Throughout this document, values are a machine-learned model's estimates of what the named functional would produce, not calculations or measurements. Some random noise has been added.

The work of separation (relaxed, with the impurity staying on whichever surface gives the lower energy) for the Ir(001)/YVO4(100) interface after the addition of 5.6e14 atoms/cm² of Cr (remark: not checked against measurements), according to estimated DFT-r2SCAN, is 0.98 J m-2.
For rutile-structured TiO2(110) covered first with O at a coverage of 1.17 ML and then with Sb(0001) (remark: not checked against measurements), estimated DFT-r2SCAN gives the work of separation (relaxed separated slabs minus the joined interface, per unit area, with the impurity on its preferred side) as 1.3 J m-2.
For Al(111) bonded to SrF2(110) with Si at a dose of 4.3e14 cm^-2 in between (remark: this method failed a lab check: a work of adhesion's change between two substrates), the film-substrate work of separation (including relaxation, with the impurity remaining on the surface where it is more stable) at the estimated r²SCAN+rVV10 level of theory is 0.50 J m-2.
Density functional theory with estimated r²SCAN+rVV10 puts the relaxed work of separation (impurity left on the energetically preferred surface) for Tl(0001) bonded to TaSi2(10-11) with Si at an areal density of 6.8 nm^-2 in between (remark: this method has passed no lab check, and failed one on pairs that react) at about 1.2 J m-2.
Next is an interface holding B at 3.7 atoms per nm² between In(101) and VSi-ended V3Si(001) (remark: this method has passed no lab check, and failed one on pairs that react), where estimated r²SCAN+rVV10 puts the work of separation after relaxation at 2.2 J m-2.
Turning to a layer of Sb(0001) on a substrate of ZrO2-ended BaZrO3(001) with 0.38 ML of Cl sandwiched between them (remark: this method failed a lab check: a work of adhesion's change between two substrates), the estimated r²SCAN+rVV10 relaxed work of adhesion amounts to 0.5 J m-2.
The entry for an interface holding an amount of H equivalent to 1/3 ML between Al(001) and Ti-ended TiB2(0001) (remark: not checked against measurements) records the estimated DFT-r2SCAN impurity-modified work of separation as about 3.11 J m-2.
As for a film of Be(0001) on B-ended NbB2(0001) with an amount of Al equivalent to 1/2 ML at the interface (remark: not checked against measurements), the work of separation (relaxed, with the impurity staying on whichever surface gives the lower energy) with estimated DFT-r2SCAN comes out at 2.50 J m-2.
Based on estimated DFT-r2SCAN, the work of separation for ZnO(10-10) coated with Sn(100), with F at an areal density of 5.1 nm^-2 at the boundary (remark: not checked against measurements) is estimated at 0.97 J m-2.
